| Compound | Symmetry | Functional | Remark | Result |
|---|---|---|---|---|
| MgSc4Co12Cu2 | C2/m, No. 12 | ML-r²SCAN | - | modulus of elasticity in shear 47 GPa |
| HgSn3SbGe | P21/m, No. 11 | ML-r2SCAN+rVV10 | - | modulus of elasticity in shear 17 GPa |
| GdGe17Si6O47F | P1, No. 1 | ML-r²SCAN | - | modulus of elasticity in shear 27 GPa |
| Sr4Se3N21 | Cmcm, No. 63 | ML-r²SCAN | without LO-TO splitting | highest-frequency Γ mode without LO–TO splitting 2248 1/cm |
| SrYSe2F | P4/mmm | ML-r2SCAN and r2SCAN+rVV10 | - | low-frequency dielectric constant 30 |
| Y3Ag4InS8 | R-3m, No. 166 | ML-HSE06 with spin-orbit coupling where it matters, averaged at 300 K, over all directions | - | ⟨mh*⟩ (HSE06) 0.6 m_0 |
| BaY2In6Te4S15 | P63/m, No. 176 | ML-r2SCAN+rVV10 | - | E_f -1.0 eV/atom |
| monolayer α-In2Se3 (tetrahedral In down) on Ru(10-11) | - | ML-r2SCAN+rVV10 with HSE06 band edges | this method failed a lab check | n-SBH 0.3 eV |